compound  space group  system  method  remark  result
SiS2  P-3m1  F on S's site  ML-DFT-HSE06  further charges may be stable  transition level ε(+/0) measured from the VBM 2.05 eV
Ba1 Se3  P4̄2₁m  F-for-Se substitution (F_Se)  ML-DFT-HSE06  further charges may be stable  transition level ε(+/0) measured from the VBM 0.43 eV
(0001) Mg1 S1 Te1 Zn1 surface  P3m1  from the bulk band edges  ML-DFT-HSE06  -  E_vac − E_VBM 5.95 eV
Al4 Bi2 O10 Sr1  P4/ncc  missing O atom (V_O)  ML-r²SCAN with HSE06 band edges  further charges may be stable  transition level ε(+/0) measured from the VBM 2.74 eV